Learned estimates of DFT results for known or invented materials (not calculations).

Q: What does ML-r2SCAN+U and HSE06 give for F6 Hg2 Ni2 S1 (Fd-3m, No. 227)?
A: The high-frequency dielectric constant ε_∞ is 3.42.

Q: What does ML-r2SCAN meta-GGA give for Ca3Al2O6 (R-3c)?
A: The r2SCAN electronic dielectric constant is 3.17.

Task: estimate the ML-HSE06 hybrid DFT result for Ca1 Cl6 K3 Na1 (R-3c, No. 167).
Answer: high-frequency dielectric constant ε_∞ 2.42

Task: estimate the ML-r2SCAN+U and HSE06 result for Mg2 O8 Ru3 (C2/m, No. 12).
Answer: high-frequency dielectric constant ε_∞ 6.09

Task: estimate the ML-HSE06 hybrid DFT result for C9H10N4O (P-1, No. 2).
Answer: high-frequency dielectric constant ε_∞ 2.92

Task: estimate the ML-r2SCAN meta-GGA result for Cs1 O3 Rb1 Se1 (P-3m1, No. 164).
Answer: r2SCAN electronic dielectric constant 2.62

Task: estimate the ML-r2SCAN meta-GGA result for Br1 Np1 O8 P2 (P-1, No. 2).
Answer: r2SCAN electronic dielectric constant 3.87

Task: estimate the ML-r2SCAN meta-GGA result for Mg2AsBr (I-42d).
Answer: high-frequency dielectric constant ε_∞ 4.67

Task: estimate the ML-HSE06 hybrid DFT result for Al1 Ca1 Mg1 N1 O2 (C2/m, No. 12).
Answer: high-frequency dielectric constant ε_∞ 3.54

Q: What does ML-r2SCAN and PBEsol+U give for Ba1 Co2 S3 (Pm, No. 6)?
A: The high-frequency dielectric constant ε_∞ is 10.1.

Q: What does ML-r2SCAN meta-GGA give for Ga2TaO5 (Pna21)?
A: The r2SCAN electronic dielectric constant is 4.62.

Task: estimate the ML-HSE06 hybrid DFT result for As1 Fe1 O4 (Cmmm, No. 65).
Answer: high-frequency dielectric constant ε_∞ 4.80

Task: estimate the ML-HSE06 hybrid DFT result for O8 Pb2 Sr1 Ti2 (Pmmn, No. 59).
Answer: high-frequency dielectric constant ε_∞ 4.99

Task: estimate the ML-r2SCAN meta-GGA result for Ag1 Cd1 K1 S2 (P2/c, No. 13).
Answer: r2SCAN electronic dielectric constant 4.66

Task: estimate the ML-r2SCAN and r2SCAN+rVV10 result for CaAl2Te4 (P4/nbm).
Answer: high-frequency dielectric constant ε_∞ 7.20

Task: estimate the ML-r2SCAN+U and PBEsol+U result for Dy1 Fe2 O8 S3 V3 (P-1, No. 2).
Answer: high-frequency dielectric constant ε_∞ 8.5

Task: estimate the ML-r2SCAN meta-GGA result for Gd1 O6 Ra2 Ta1 (Fm-3m, No. 225).
Answer: r2SCAN electronic dielectric constant 4.37

Q: What does ML-r2SCAN meta-GGA give for Ca1 Cs1 N9 (C2/c, No. 15)?
A: The high-frequency dielectric constant ε_∞ is 2.80.

Task: estimate the ML-HSE06+D3 result for PtSe2 (R-3m).
Answer: high-frequency dielectric constant ε_∞ 13.4

Task: estimate the ML-HSE06 hybrid DFT result for Ba1 F4 O2 Te1 (P1, No. 1).
Answer: high-frequency dielectric constant ε_∞ 2.47

Q: What does ML-HSE06 hybrid DFT give for Cr1 Cu3 F12 Sr3 (R-3c, No. 167)?
A: The high-frequency dielectric constant ε_∞ is 3.02.

Q: What does ML-HSE06 hybrid DFT give for Ag1 Mo2 O13 P3 (P2_1/c, No. 14)?
A: The high-frequency dielectric constant ε_∞ is 3.29.

Q: What does ML-r2SCAN meta-GGA give for BaMgGa4O8 (P1)?
A: The high-frequency dielectric constant ε_∞ is 3.21.

Task: estimate the ML-r2SCAN meta-GGA result for B2 Ba1 S4 (P2_1/c, No. 14).
Answer: high-frequency dielectric constant ε_∞ 4.99

Q: What does ML-HSE06, on the structure from r2SCANh give for La3 O6 Ti1 (P2/m, No. 10)?
A: The ε_∞ (HSE06) is 4.25.

Q: What does ML-HSE06 hybrid DFT give for Al2 Ba3 O8 Zr1 (P-3m1, No. 164)?
A: The high-frequency dielectric constant ε_∞ is 3.49.

Task: estimate the ML-HSE06 hybrid DFT result for Au1 Mg1 O8 Se2 (C2/m, No. 12).
Answer: high-frequency dielectric constant ε_∞ 3.20

Task: estimate the ML-r2SCAN and r2SCAN+rVV10 result for Ba1 S4 Sm2 (Pnma, No. 62).
Answer: high-frequency dielectric constant ε_∞ 5.60

Task: estimate the ML-r2SCAN meta-GGA result for In2 Se1 Si1 (I-42d, No. 122).
Answer: r2SCAN electronic dielectric constant 11.2

Task: estimate the ML-r2SCAN meta-GGA result for BaInSi4N7 (P63mc).
Answer: r2SCAN electronic dielectric constant 4.79

Task: estimate the ML-r2SCANh result for B4 K1 Li1 O12 Sb2 (I23, No. 197).
Answer: high-frequency dielectric constant ε_∞ 2.73

Task: estimate the ML-r2SCAN meta-GGA result for B3 Fe1 N5 (P2_12_12_1, No. 19).
Answer: r2SCAN electronic dielectric constant 9.2